Machine-learning estimates, not calculations

ML-predicted HSE06 gives Sr$_{\mathrm{Si}}$–Te$_{\mathrm{Si}}$ in Si an E$_{bind}$ for (Sr$_{\mathrm{Si}}$–Te$_{\mathrm{Si}}$)$^{+2}$ from Sr$_{\mathrm{Si}}^{0}$ + Te$_{\mathrm{Si}}^{+2}$ (positive = bound) of 1.33 eV.
ML-predicted HSE06 predicts that Cu on Hf's site next to Ta on Hf's site in monoclinic HfO2 in P21/c has an E$_{bind}$ for (Cu$_{\mathrm{Hf}}$–Ta$_{\mathrm{Hf}}$)$^{0}$ from Cu$_{\mathrm{Hf}}^{-1}$ + Ta$_{\mathrm{Hf}}^{+1}$ (positive = bound) of 0.47 eV.
ML-estimated HSE06 gives H$_{\mathrm{i}}$–K$_{\mathrm{i}}$ in GaN (remark: shallow levels aren't counted) a (+2/0) thermodynamic transition level above the valence band edge of 2.3 eV.
ML-estimated HSE06 gives In$_{\mathrm{C}}$–F$_{\mathrm{i}}$ in C in #227 (remark: shallow levels aren't counted) a (0/-1) thermodynamic transition level above the valence band edge of 1.94 eV.
estimated HSE06 gives C$_{\mathrm{Ge}}$–Hf$_{\mathrm{Ge}}$ in Ge an E$_{bind}$ for (C$_{\mathrm{Ge}}$–Hf$_{\mathrm{Ge}}$)$^{0}$ from C$_{\mathrm{Ge}}^{0}$ + Hf$_{\mathrm{Ge}}^{0}$ (positive = bound) of 0.63 eV.
ML-estimated HSE06 predicts that V$_{\mathrm{Si}}$–Fe$_{\mathrm{i}}$ in 4H-SiC has an E$_{bind}$ for (V$_{\mathrm{Si}}$–Fe$_{\mathrm{i}}$)$^{+1}$ from V$_{\mathrm{Si}}^{0}$ + Fe$_{\mathrm{i}}^{+1}$ (positive = bound) of 3.16 eV.
ML-HSE06 gives Ti on Al's site next to interstitial Cu in alpha-Al2O3 in R-3c an E$_{bind}$ for Fermi level at the conduction band minimum (positive = bound) of 0.59 eV.
ML-predicted HSE06 predicts that Cd$_{\mathrm{W}}$–Cd$_{\mathrm{W}}$ in tungstenite (WS$_2$) in #194 has an E$_{bind}$ for (Cd$_{\mathrm{W}}$–Cd$_{\mathrm{W}}$)$^{-1}$ from Cd$_{\mathrm{W}}^{-1}$ + Cd$_{\mathrm{W}}^{0}$ (positive = bound) of 0.91 eV.